Surrogate-model predictions

Compound & Symmetry & Case & Method & Result \\
\hline
4H-SiC & - & Pd-on-Si substitution adjacent to a F-on-C substitution & estimated DFT-HSE06 & binding energy E$_{b}$ for F$_{\mathrm{C}}^{•••}$ + Pd$_{\mathrm{Si}}$′ → (F$_{\mathrm{C}}$-Pd$_{\mathrm{Si}}$)$^{••}$ (isolated defects minus complex) 2.75 eV \\
cubic Sc$_{2}$O$_{3}$ & - & P-on-O substitution adjacent to a B-on-Sc substitution & ML-DFT-HSE06 & binding energy E$_{b}$ for B$_{\mathrm{Sc}}^{×}$ + P$_{\mathrm{O}}^{•••••••}$ → (B$_{\mathrm{Sc}}$-P$_{\mathrm{O}}$)$^{•••••••}$ (isolated defects minus complex) 3.11 eV \\
AlN & - & missing Al atom adjacent to an In-on-Al substitution & ML-DFT-HSE06 & binding energy E$_{b}$ for neutral defects (isolated defects minus complex) 0.09 eV \\
sapphire (Al$_{2}$O$_{3}$) & - & missing Al atom adjacent to a Cu-on-Al substitution & surrogate DFT-HSE06 & binding energy E$_{b}$ for Cu$_{\mathrm{Al}}$′ + v$_{\mathrm{Al}}$′′ → (Cu$_{\mathrm{Al}}$-v$_{\mathrm{Al}}$)′′′ (isolated defects minus complex) 0.14 eV \\
bixbyite In$_{2}$O$_{3}$ & Ia-3, cubic & Ti-on-In substitution adjacent to a Se-on-O substitution & estimated DFT-HSE06 & binding energy E$_{b}$ for neutral defects (isolated defects minus complex) 0.14 eV \\
alpha-quartz SiO2 & P3221 & Y on Si's site next to interstitial Na & ML-estimated DFT-HSE06 & binding energy E$_{b}$ for Y$_{\mathrm{Si}}^{•}$ + Na$_{\mathrm{i}}^{•}$ → (Y$_{\mathrm{Si}}$-Na$_{\mathrm{i}}$)$^{••}$ (isolated defects minus complex) 0.02 eV \\
baddeleyite-type HfO$_{2}$ & - & Li-on-Hf substitution adjacent to an Al-on-Hf substitution & estimated DFT-HSE06 & binding energy E$_{b}$ for Al$_{\mathrm{Hf}}$′ + Li$_{\mathrm{Hf}}$′ → (Al$_{\mathrm{Hf}}$-Li$_{\mathrm{Hf}}$)′′ (isolated defects minus complex) 0.87 eV \\
rutile GeO$_{2}$ & P4$_{2}$/mnm, tetragonal & Zn-on-Ge substitution adjacent to a Ga-on-Ge substitution & surrogate DFT-HSE06 & binding energy E$_{b}$ for neutral defects (isolated defects minus complex) 0.69 eV \\
β-Ga$_{2}$O$_{3}$ & - & O interstitial adjacent to a N-on-O substitution & estimated DFT-HSE06 & binding energy E$_{b}$ for N$_{\mathrm{O}}^{•••}$ + O$_{\mathrm{i}}^{•}$ → (N$_{\mathrm{O}}$-O$_{\mathrm{i}}$)$^{••••}$ (isolated defects minus complex) 1.32 eV \\
rutile TiO$_{2}$ & P4$_{2}$/mnm, tetragonal & In-on-Ti substitution adjacent to a Ga-on-Ti substitution & ML-estimated DFT-HSE06 & binding energy E$_{b}$ for Ga$_{\mathrm{Ti}}$′ + In$_{\mathrm{Ti}}$′ → (Ga$_{\mathrm{Ti}}$-In$_{\mathrm{Ti}}$)′′ (isolated defects minus complex) -0.07 eV \\
GaN & - & Br-on-N substitution adjacent to an As-on-N substitution & ML-estimated DFT-HSE06 & binding energy E$_{b}$ for As$_{\mathrm{N}}^{×}$ + Br$_{\mathrm{N}}^{••}$ → (As$_{\mathrm{N}}$-Br$_{\mathrm{N}}$)$^{••}$ (isolated defects minus complex) 0.06 eV \\
Si & - & Pd at a substitutional site adjacent to Au at a substitutional site & estimated DFT-HSE06 & binding energy E$_{b}$ for E$_{F}$ at midgap (isolated defects minus complex) 1.51 eV \\
beta-Si$_{3}$N$_{4}$ & - & H interstitial defect adjacent to a Br-on-N substitution & ML-DFT-HSE06 & binding energy E$_{b}$ for Br$_{\mathrm{N}}^{×}$ + H$_{\mathrm{i}}$′ → (Br$_{\mathrm{N}}$-H$_{\mathrm{i}}$)′ (isolated defects minus complex) 0.61 eV \\